{"compound": "RhSbP", "space_group": "P2_1/c, No. 14", "system": "Se_P center", "method": "ML-r2SCAN with HSE06 band edges", "remark": "further charges may be stable", "E_CBM - E(0/-1) [eV]": 0.05}